# Learned estimates of DFT results for possibly hypothetical materials (not first-principles results)

glassy Ta0.56Nb0.29La0.15O2.35 was studied in ML-r²SCAN with HSE06's shift (remark: a learned potential made the glass; this method failed a lab check), where its estimated band gap energy by the Tauc method equals 4.46 eV. amorphous Sc91W9 oxide was studied in ML-r²SCAN with HSE06's shift (remark: a learned potential made the glass; this method failed a lab check), where its estimated band gap energy by the Tauc method equals 4.54 eV. Within ML-r²SCAN with HSE06's shift, amorphous Ni31Si26Ge23Ti20 oxide (remark: a learned potential made the glass; this method failed a lab check) is found to have an estimated band gap energy by the Tauc method of 4.51 eV. glassy S0.41As0.35Se0.24 was studied in ML-r²SCAN with HSE06's shift (remark: a learned potential made the glass; this method failed a lab check), where its estimated band gap energy by the Tauc method equals 1.86 eV.